The numbers that follow are not calculations or measurements: all are machine-learned estimates of what the specified method would give. Some random noise has been added.

Applied to the nearest-neighbour pair of one Sr atom in place of a host W atom and the Sb-on-Se substitution in monolayer WSe2, ML-HSE06 gives the binding energy (energy released when two neutral defects form a neutral pair) as 0.2 eV.
The ML-HSE06 data give the pair binding energy for Hf substituting for Ca paired with the Bi-on-Ca substitution at nearest-neighbour distance in fluorite CaF2 (remark: all defects neutral) as 0.38 eV.
Question: For a pair of adjacent defects in GaN (P63mc) comprising Al at an interstitial site and a single Cr interstitial, what is the pair binding energy (neutral charge states, negative if unbound) in ML-HSE06? Answer: about 0.8 eV.
For a system consisting of W at an interstitial site in the first coordination shell of one Co atom in an interstitial position in SiGe (remark: all defects neutral), the ML-HSE06 pairwise binding energy is 1.0 eV.
With exchange and correlation described by ML-r2SCAN+rVV10, the relaxed film-substrate work of separation for Ag(111) in contact with NiGe(111) (MnP structure) across an interface containing Mg at a dose of 1.3e15 cm^-2 (remark: this method has passed no lab check, and failed one on pairs that react) is about 2.3 J/m2.
For the Bi(0001)/molybdenum disilicide-type MoSi2(101) interface after the addition of 4.6e14 C atoms per square centimetre (remark: not checked against measurements), the impurity-modified work of separation at the ML-r2SCAN level of theory is 0.6 J/m2.
In the ML-HSE06 description of the nearest-neighbour configuration of a single Na interstitial and S on the O sublattice in litharge-type SnO, the pair binding energy (energy of the isolated neutral defects minus that of the neutral pair) is 0.61 eV.
The ML-HSE06 data give the binding energy (drop in energy from two distant neutral defects to one neutral pair) for the Nb interstitial next to the N-on-F substitution in CaF2 as 8.0 eV.
For the RuB2/Ge(001) interface with Mg occupying one Ge site (remark: an idealized interface), we find the ML-r2SCAN segregation energy (dopant energy at the best interface site minus that inside the semiconductor) to be -1.7 eV.
Q: What is the ML-HSE06 pair binding energy (energy of the isolated neutral defects minus that of the neutral pair) for Ag substituting for Si adjacent to one Hf atom in an interstitial position in Si (Fd-3m)? A: 2.3 eV.
Within the ML-r2SCAN approximation, the interface segregation energy (lowest-energy interface site minus semiconductor bulk site) for the Ni3Si/SiGe(001) interface with Mo at an interstitial site (remark: an idealized interface) takes the value -1.9 eV.
